At the ML-DFT-r2SCAN level, a (023)-oriented surface of orthorhombic Zr4BC2 in Cmcm shows a surface energy of 2.11 J/m². At the ML-DFT-r2SCAN level, LiNb13O33 in C2/m shows a predicted band gap of 2.31 eV. At the ML-r2SCANh level, tetragonal La2Hf3GeAs2O7 in P-4m2 shows a static dielectric constant of 34.9. According to ML-r2SCAN+rVV10, triclinic NiSn6H14N8O2 in P-1 has a mean electron effective mass of 0.81 electron masses. At the ML-PBE0 level, monoclinic RbTlEr4Nb2W4O24 in P21 shows an electronic permittivity of 3.63. At the ML-DFT-r2SCAN level, a (331)-oriented surface of cubic Ti4Ir2C (titanium iridium carbide) in Fd-3m shows a surface energy of 2.54 J/m². At the ML-HSE06+SOC level, the GaAsSb (Sb content 93.75%)/AlGaAs (Al content 75%) heterojunction (substrate: InP(110)) (remark: this method failed a lab check) shows a hole barrier from the first layer into the second of 1.17 eV. At the ML-r2SCAN+rVV10 with HSE06 band edges level, a Pd3Sn(100) [Pm-3m] contact on B4C(010) [Cm] (remark: this method failed a lab check) shows an electron barrier of 2.47 eV. At the ML-r2SCAN+rVV10 level, CsTl3Br6 in P-3m1 shows a bulk modulus of 14.5 GPa. At the ML-r2SCAN+rVV10 with HSE06 band edges level, a Mn3Ga(112) [I4/mmm] contact on MoO3(100) [Pnma] (remark: this method failed a lab check) shows an electron barrier of 0.27 eV. According to ML-r2SCAN+rVV10 with HSE06 band edges, a La-on-Ca substitution (La_{Ca}) in trigonal SrCa2P2 (strontium calcium phosphide) in P-3m1 (Δμ at the growth limit of lowest defect ΔHf) (remark: further charges may be stable) has a formation energy with Fermi level in mid gap of 0.08 eV. According to ML-DFT-r2SCAN, Mg solute in Ti at 650 K has a free energy of segregation to grain boundaries of -0.17 eV. At the ML-r2SCAN+rVV10 with HSE06 band edges level, the interface between Cd(0001) and ZnTiO3(0001) (ilmenite type) shows an electron barrier of 1.71 eV. According to ML-DFT-r2SCAN, a (151)-oriented surface of orthorhombic SrZn4Ge2 (strontium zinc germanide) in Cmmm has a work function of 3.72 eV. According to ML-DFT-r2SCAN, crystalline WAlN2 on amorphous SiO2 (remark: a learned potential made the glass; this method failed a lab check) has an effective work function of 4.00 eV. At the ML-r2SCAN+rVV10 level, a dilute solid solution of manganese in monoclinic elemental antimony in C2/m shows a heat of solution from its element of 0.49 eV. According to ML-DFT-r2SCAN, a-Si0.38Zr0.3Hf0.18Ba0.14O1.15N0.47 (remark: a learned potential made the glass) has a static dielectric constant of 14.8. At the ML-DFT-r2SCAN level, a-Ta2O5–HfO2–ZrO2–SrO (22 mol% Ta2O5, 35.4 mol% HfO2, 24.4 mol% ZrO2, 18.3 mol% SrO) (remark: a learned potential made the glass) shows a static dielectric constant of 18.4. According to ML-r2SCAN+rVV10, monolayer ZrNCl on Ta2Se has a unrelaxed work of separation of 0.31 J/m². At the ML-DFT-r2SCAN level, a (10-10)-oriented surface of hexagonal GdCo3GaB (gadolinium cobalt gallium boride) in P6/mmm shows an adsorption energy of H by r2SCAN of -0.92 eV. According to ML-DFT-HSE06, interstitial Si (Si_{i}) in monoclinic Ga4SiO8 in C2/m (remark: further charges may be stable) has a transition level above valence band (+1/0) of 3.65 eV. At the ML-DFT-r2SCAN level, a-TiO2–Al2O3–SiO2 (50.3 mol% TiO2, 19.8 mol% Al2O3, 29.9 mol% SiO2) (remark: a learned potential made the glass) shows a formation energy of -3.02 eV/atom. According to ML-DFT-r2SCAN, orthorhombic intermetallic YPtCu in Pnma has a bulk modulus of 121 GPa. At the ML-r2SCAN+rVV10 level, a-In2O3–Ga2O3–WO3–Al2O3 (55.9 mol% In2O3, 16.2 mol% Ga2O3, 19.8 mol% WO3, 8.1 mol% Al2O3) (remark: a learned potential made the glass) shows a Young's modulus of 102 GPa. At the ML-r2SCAN+rVV10 with HSE06 band edges level, the ZrSiS–PtS2 monolayer interface (remark: this method failed a lab check) shows an electron barrier of 0.72 eV. At the ML-DFT-r2SCAN level, the (110) surface of Hf2Au in I4/mmm shows a work function of 4.02 eV. According to ML-DFT-r2SCAN, tetragonal intermetallic TiPdIn2 in P4/mmm has a bulk modulus of 110 GPa. At the ML-HSE06+SOC level, the InGaAs (In content 31.25%)/AlAsP (P content 18.75%) heterojunction (substrate: GaAs(001)) (remark: this method failed a lab check) shows a hole barrier from the first layer into the second of 0.78 eV. According to ML-DFT-HSE06, monoclinic AuTa(PO4)2 in C2/m has a predicted band gap of 3.46 eV. According to ML-DFT-r2SCAN, a neutral O vacancy in Ac4CaAl6O16 in C2/m (O-rich) has a formation energy of 6.46 eV. At the ML-DFT-r2SCAN level, GaAs(001) with a Ni2In overlayer shows an interface energy of 0.40 J/m². At the ML-GW (G0W0 from r2SCAN) level, rhombohedral Rb6TeO6 in R-3 shows a predicted band gap of 3.84 eV.